Estimated by a model fitted to DFT

Task: estimate the surrogate DFT-HSE06 result for a vacancy of Ga next to interstitial Cl in wurtzite GaN (space group P63mc) (remark: shallow levels aren't counted).
Answer: trap depth Ec − Et (+/0) 2.27 eV

Q: What does ML-estimated DFT-HSE06 give for a vanadium-for-Si substitution complexed with a Br-for-Si substitution in 4H-silicon carbide (remark: shallow levels aren't counted)?
A: The trap depth Ec − Et (3+/2+) is 2.74 eV.